Estimates for ideal, clean interfaces

1. tetragonal AgYTe2(001) covered by monoclinic niobium diarsenide (20-1): ML-estimated r2SCAN+rVV10 (remark: this method failed a lab check: work of separation) work of separation 0.89 J/m²